A fitted model's guesses for real and hypothetical materials (not simulated directly)

[ML-HSE06] rhombohedral Sr3Al2O8 (R-3m): ε∞ = 2.97
[ML-HSE06] LaScTeO6 (P1): ε∞ = 3.58
[ML-r2SCAN] tetragonal Co4CaO5 (I4): ε∞ = 5.59
[ML-HSE06] Co(SeO4)F (P-1): ε∞ = 3.64